Estimates, from a fitted model

compound | ML-estimated Young's modulus [GPa]
Ta0.54Fe0.3Al0.04Mo0.12 is 260
Hf<sub>0.3</sub>Zr<sub>0.7</sub>C is 410
Al<sub>2</sub>Er<sub>2</sub>SrO<sub>7</sub> is 270
RbGa<sub>3</sub>H<sub>12</sub>C<sub>2</sub> is 18
YAgF<sub>4</sub> (I4<sub>1</sub>/a) is 71
ZnTa<sub>2</sub>B (P6<sub>3</sub>/mmc) is 300
Hf<sub>0.36</sub>Ti<sub>5.64</sub>AlGeC<sub>4</sub> is 310
HoAlRu is 130
ZrHfBN is 360
MgNb2C is 220
Ba<sub>0.42</sub>Ni<sub>4</sub>Sb<sub>11.2</sub>Sn<sub>0.8</sub> (Im-3) is 110
CaPr<sub>2</sub>C<sub>2</sub> is 73
Ti6AlSiB4 is 310
Cr3Au is 190
Nb0.885Te1.95Se0.05 (P6/mmm) is 64
GeCo<sub>0.434</sub>Fe<sub>0.186</sub>Pt<sub>2.69</sub> is 170
Ir<sub>9</sub>AlLa<sub>2</sub> is 200
CeAlSi0.19Ge0.81 is 130
Ti<sub>5</sub>Zr<sub>4</sub>C<sub>2</sub>N<sub>7</sub> is 430
Be<sub>12</sub>Fe<sub>4</sub>La is 220
La4C3 (R-3m) is 55
PdSTe is 55
Ni<sub>16</sub>Fe<sub>6</sub>Ge<sub>7</sub> is 150
Co<sub>5</sub>Ge<sub>3</sub> is 200
Pt<sub>2</sub>SnGaZr<sub>2</sub> is 180
ordered Sr<sub>0.5</sub>Ba<sub>0.5</sub>O is 120
Sc<sub>0.59</sub>Nb<sub>0.41</sub>Fe<sub>2</sub> is 200
Y<sub>4</sub>Ge<sub>3</sub> is 110
Fe<sub>2</sub>Gd<sub>2</sub>Si<sub>2</sub>C (C2/m) is 170
Nb<sub>0.832</sub>B<sub>1.25</sub>Si<sub>0.75</sub> is 390
Sc<sub>3</sub>GaF is 130
NdLaSr<sub>3</sub>O<sub>6</sub> is 130